# Properties predicted by machine learning

ML-r2SCAN+rVV10 gives Sn0.78Ga0.17Ta0.05O1.94 glass (remark: a learned potential made the glass) a tensile modulus of 129 GPa.
ML-r2SCAN+rVV10 predicts that Si0.48P0.36Hf0.16O2.18 glass (remark: a learned potential made the glass) has a tensile modulus of 64 GPa.
ML-r2SCAN+rVV10 gives Si0.6Na0.32Mg0.08O1.44 glass (remark: a learned potential made the glass) a tensile modulus of 56 GPa.
ML-r2SCAN+rVV10 predicts that amorphous Hf46Si36Al18 oxide (remark: a learned potential made the glass) has a tensile modulus of 108 GPa.
ML-r2SCAN gives B20Fe17Ni63 glass (remark: a learned potential made the glass; the modulus is about 15% above a fully relaxed glass's) a tensile modulus of 140 GPa.
ML-r2SCAN+rVV10 gives As23Ge32S7Se38 glass (remark: a learned potential made the glass) a tensile modulus of 25 GPa.
ML-r2SCAN+rVV10 gives amorphous Si73B14Ca13 oxynitride with 41% N (remark: a learned potential made the glass) a tensile modulus of 111 GPa.
ML-r2SCAN gives B10Co74Nb16 glass (remark: a learned potential made the glass; the modulus is about 15% above a fully relaxed glass's) a tensile modulus of 164 GPa.